material=Ti3Au6F26, property=ML-estimated band gap energy, value=3.0 eV

material=ErBiW2Se9, property=ML-estimated band gap energy, value=0.18 eV